# Predictions of a model fitted to DFT for possibly hypothetical materials (not simulated directly)

ML-r2SCAN run on tetragonal Ca(NH2)2 in I4_1/amd, #141 finished: estimated band-gap energy = 3.11 eV
ML-r2SCAN+rVV10 run on cubic ordered In0.75Al0.25P in P-43m, #215 finished: isotopically pure average lattice thermal conductivity at 300 K (r2SCAN, BTE) = 37 W/m-K
ML-r2SCAN+rVV10 run on triclinic C12H8ClNO2S2 in P-1, #2 finished: formation enthalpy = -0.08 eV per atom
ML-r2SCAN+U and PBEsol+U run on CaFeIO6 in P312 finished: low-frequency dielectric constant = 11.4